Estimates from a network trained on simulations for real and hypothetical materials:

Calculations on I41/amd MoB(001) on Cmc21 Cs2S3(110) with ML-r²SCAN+rVV10 with HSE06 band edges (remark: this method failed a lab check) yield an electron barrier of 1.8 eV.
Calculations on the rhombohedral Pt$_3$Te$_4$(0001)/tetragonal Ga$_2$AsP(112) [zincblende (110)] contact with ML-r²SCAN+rVV10 with HSE06 band edges (remark: this method failed a lab check) yield an electron barrier of 1.2 eV.